Estimates for ideal, clean interfaces

Compound, Method, Remark, W_sep [J/m²]
TiSi2(001) (Fddd)/Bi2Te2S(0001) interface, ML-predicted r2SCAN+rVV10, this method failed a lab check: work of separation, 0.7
Nb3Pt(111)/cubic HfO2(111) interface, ML-predicted r2SCAN+rVV10, this method failed a lab check: work of separation, 2
Fm-3m TiC(100) on Fm-3m ErAs(100), ML-predicted r2SCAN+rVV10, -, 1.2
R3c BiFeO3(11-20) on P21/c LaTaO4(100), ML-predicted r2SCAN+rVV10, -, 1.6